ML-DFT (r2SCAN) predicts that Na₂ZnSiO₄ (space group Pc) has a maximum longitudinal piezoelectric coefficient d33* of 13 pC/N.